Neural-network predictions for real and hypothetical materials.

crystal & symmetry & theory & second-order elastic constant C13 [GPa] \\
\hline
BaFe7Al5 & Imm2 & ML-r²SCAN & 49 \\